Learned estimates of DFT results for materials that may not exist (not calculations).

Zr3PdPt2InAl2 in Amm2; ML-r2SCAN meta-GGA; predicted bandgap energy 0.00 eV
calcium(111) bonded to hafnium nitride (110); ML-r²SCAN+rVV10 (remark: this method failed a lab check); work of separation 2.69 J m-2
Ca11Hf4W4N20 in C2, monoclinic; ML-r2SCAN meta-GGA; modulus of elasticity in shear 81 GPa
ZnxCd1−xSe (x = 0.3125)/InAs1−xPx (x = 0.375) heterojunction, pseudomorphic on InAs0.125P0.875(001); ML-HSE06+SOC (remark: this method failed a lab check); conduction band offset ΔE_c (positive if lower in the first layer) -0.15 eV
film of vanadium tetraphosphide on c-BN(001); ML-r2SCAN meta-GGA; areal energy density of the interface 4.11 J m-2
Mn4ZnAl in Cmcm, orthorhombic; ML-r2SCAN meta-GGA; E_f -0.11 eV/atom
MgGa2SiO6 in Aem2, orthorhombic; ML-r2SCAN meta-GGA; orientation-averaged linear expansion coefficient α(300 K) 4.5 ppm/K
1L-MoSSe (S side down)/titanium nitride (110); ML-r²SCAN+rVV10 with HSE06 band edges (remark: this method failed a lab check); E_c − E_F at the interface 0.31 eV
iridium(111) bonded to zirconium nitride (001); ML-r²SCAN+rVV10 (remark: this method failed a lab check); work of separation 3.91 J m-2
KPt4CdSi2 in I-42m; ML-r2SCAN meta-GGA; predicted bandgap energy 0.00 eV
indium(101) bonded to magnesium silicon nitride (100); ML-r²SCAN+rVV10 with HSE06 band edges; E_c − E_F at the interface 3.07 eV
Cs4CdH3F3 in R-3c; ML-HSE06 hybrid DFT; predicted bandgap energy 4.49 eV
amorphous La50Si50 oxynitride with 39% N; ML-r²SCAN+rVV10 (remark: a learned potential made the glass); energy of formation from the elements -2.64 eV/atom
Te42Se58 glass (at.%); ML-r²SCAN with HSE06's shift (remark: a learned potential made the glass; this method failed a lab check); predicted Tauc gap energy E_T 0.76 eV
Al2O3–HfO2 glass (92.3 mol% Al2O3, 7.7 mol% HfO2); ML-r²SCAN+rVV10 (remark: a learned potential made the glass); density 3.54 g/cm³
Ta8In3PtRh4 in P4/mmm, tetragonal; ML-r2SCAN meta-GGA; predicted bandgap energy 0.00 eV